According to ML-DFT (r2SCAN), AgYO₂ [R3̄m, No. 166] has a static dielectric constant ε0 of 10.
According to ML-r²SCAN and r²SCAN+rVV10, K₃SbTe₄ [I4̄3m, No. 217] has a static dielectric constant ε0 of 10.
According to ML-DFT (r2SCAN), Na₂CdGeO₄ [P4̄2₁m, No. 113] has a static dielectric constant ε0 of 7.
According to ML-DFT (r2SCAN), Ra₃MgTa₂O₉ [P2, No. 3] has a static dielectric constant ε0 of 25.
At the ML-DFT (r2SCAN) level, RbSiO₂N₅ [Cc, No. 9] shows a static dielectric constant ε0 of 4.9.
At the ML-r²SCAN and r²SCAN+rVV10 level, La2GeBr2 [R-3m] shows a static dielectric constant ε0 of 26.
According to ML-r²SCAN, with HSE06's ε∞, majindeite (Mg₂Mo₃O₈) has a static dielectric constant ε0 of 12.
At the ML-DFT (r2SCAN) level, Y₂SF₄ [R3̄m, No. 166] shows a static dielectric constant ε0 of 14.